Surrogate-model predictions

Be (0001)/YF3 (111) (β-YF3 type) stack
functional: ML-estimated r2SCAN+rVV10
remark: this method failed a lab check: a work of adhesion's change between two substrates
work of separation: 0.51 J/m²